Machine-learning estimates, not calculations

When VRh3(110) on top of MnSe(100) is calculated with ML-predicted r2SCAN+rVV10 (remark: this method failed a lab check: work of separation), the interface separation energy is 2.49 J/m². We ran ML-predicted r2SCAN+rVV10 on HfSi(001) on top of CaCN2(01-12) (remark: this method failed a lab check: work of separation) and found that its interface separation energy is 1.22 J/m². When P63/mcm Hf5Si3(10-10) on R3m BaTiO3(11-20) is calculated with ML-predicted r2SCAN+rVV10 (remark: this method failed a lab check: work of separation), the interface separation energy is 2.51 J/m². We ran ML-predicted r2SCAN+rVV10 on PtGe2(010) on top of NdGa2(10-12) and found that its interface separation energy is 2.24 J/m². When I41/a CaMoO4(001) on Pm-3m SrMnO3(100) is calculated with ML-predicted r2SCAN+rVV10, the interface separation energy is 1.73 J/m². We ran ML-predicted r2SCAN+rVV10 on NbC(100) on top of BaSnO3(100) (remark: this method failed a lab check: work of separation) and found that its interface separation energy is 1.6 J/m². We ran ML-predicted r2SCAN+rVV10 on Pnnm OsAs2(101) on P4/nmm AcOCl(001) and found that its interface separation energy is 0.79 J/m². We ran ML-predicted r2SCAN+rVV10 on Nb3Te4(10-10) on top of ScNiSb(110) (remark: this method failed a lab check: work of separation) and found that its interface separation energy is 1.28 J/m². When Pnma Sb2Se3(100) on P-3m1 CaMg2Sb2(0001) is calculated with ML-predicted r2SCAN+rVV10, the interface separation energy is 0.39 J/m². We ran ML-predicted r2SCAN+rVV10 on Pm-3m TaIr3(111) on P-62m Pd2Si(11-21) and found that its interface separation energy is 4.23 J/m². We ran ML-predicted r2SCAN+rVV10 on LiGa(110) on top of Nb3Te4(10-10) and found that its interface separation energy is 1.15 J/m². When Mg(10-10) on top of TiB(101) is calculated with ML-predicted r2SCAN+rVV10, the interface separation energy is 2.47 J/m². We ran ML-predicted r2SCAN+rVV10 on P-31c Ti3O(0001) on R-3m Ti8C5(01-12) and found that its interface separation energy is 3.72 J/m². When IrGe4(10-10) on top of LaCuO2(01-12) is calculated with ML-predicted r2SCAN+rVV10 (remark: this method failed a lab check: work of separation), the interface separation energy is 1.1 J/m². We ran ML-predicted r2SCAN+rVV10 on I-42d MgSiAs2(001) on Pm-3m CsCl(100) and found that its interface separation energy is 0.96 J/m². We ran ML-predicted r2SCAN+rVV10 on Ho(0001) on top of Tm(10-11) and found that its interface separation energy is 2.36 J/m².